Machine-learning estimates, not calculations

{"formula": "quartz-type germania", "case": "(Fe_Ge–F_O) defect complex", "xc": "ML-predicted HSE06", "remark": "shallow levels aren't counted", "(2+/+) thermodynamic transition level above the valence band edge [eV]": 0.29}
{"formula": "monoclinic HZO", "sg": "Pc", "case": "(I_O–Ga_Hf) defect complex, atomically ordered alloy", "xc": "surrogate HSE06", "Eb ((Ga_Hf-I_O)^{••••••} formed from Ga_Hf^{•} + I_O^{•••••}, energy released on pairing) [eV]": 2.69}
{"formula": "diamond-cubic germanium", "case": "interstitial Ru diffusion, q=0", "xc": "ML-estimated r²SCAN", "migration barrier [eV]": 0.71}
{"formula": "zinc-blende gallium arsenide", "case": "(Sc_Ga–Cd_Ga) defect complex", "xc": "surrogate HSE06", "Eb (neutral pair from neutral constituents, energy released on pairing) [eV]": 0.01}
{"formula": "theta-aluminum oxide", "case": "(K_Al–Hf_Al) defect complex", "xc": "ML-estimated HSE06", "Eb ((Hf_Al-K_Al)^{•} formed from Hf_Al^{•} + K_Al^{×}, energy released on pairing) [eV]": 0.52}
{"formula": "hexagonal lanthana", "case": "(Mn_i–Te_O) defect complex", "xc": "ML-predicted HSE06", "remark": "shallow levels aren't counted", "(−/3−) thermodynamic transition level below the conduction band edge [eV]": 0.09}
{"formula": "2H-WSe2", "sg": "P63/mmc", "case": "Ca on W's site next to P on Se's site", "xc": "ML-HSE06", "remark": "shallow levels aren't counted", "(0/−) thermodynamic transition level below the conduction band edge [eV]": 1.1}
{"formula": "h-BN", "sg": "P63/mmc", "case": "In on B's site next to N on B's site", "xc": "ML-HSE06", "Eb (neutral pair from neutral constituents, energy released on pairing) [eV]": 0.92}
{"formula": "beta-Ga2O3", "sg": "C2/m", "case": "C on O's site next to interstitial O", "xc": "surrogate HSE06", "remark": "shallow levels aren't counted", "(4+/2+) thermodynamic transition level above the valence band edge [eV]": 1.8}
{"formula": "monoclinic zirconium dioxide", "sg": "P2_1/c", "case": "(F_i–Re_Zr) defect complex", "xc": "surrogate HSE06", "Eb (neutral pair from neutral constituents, energy released on pairing) [eV]": 2.71}
{"formula": "4H-silicon carbide", "case": "complex of vanadium replacing Si and Be replacing Si", "xc": "ML-predicted HSE06", "Eb (Fermi level in the middle of the gap, energy released on pairing) [eV]": 0.7}
{"formula": "monoclinic HfO2", "sg": "P21/c", "case": "Sc on Hf's site next to interstitial Ni", "xc": "ML-predicted HSE06", "Eb ((Sc_Hf-Ni_i)′ formed from Sc_Hf′ + Ni_i^{×}, energy released on pairing) [eV]": 0.32}
{"formula": "ceria (cerium dioxide)", "sg": "Fm-3m", "case": "(V_O–K_Ce) defect complex", "xc": "surrogate HSE06", "Eb ((K_Ce-V_O)^{•} formed from K_Ce′ + V_O^{••}, energy released on pairing) [eV]": 0.98}
{"formula": "wurtzite GaN", "sg": "P63mc", "case": "Sb on Ga's site next to Te on N's site", "xc": "ML-estimated HSE06", "Eb (Fermi level at the valence band maximum, energy released on pairing) [eV]": -1.42}
{"formula": "cubic carbon", "sg": "Fd-3m", "case": "(Na_i–Be_C) defect complex", "xc": "ML-HSE06", "remark": "shallow levels aren't counted", "(0/−) thermodynamic transition level below the conduction band edge [eV]": 3.86}
{"formula": "rock-salt magnesium oxide", "case": "(K_i–Ti_Mg) defect complex", "xc": "estimated HSE06", "Eb ((Ti_Mg-K_i)^{×} formed from Ti_Mg^{×} + K_i^{•} + e⁻, energy released on pairing) [eV]": 0.47}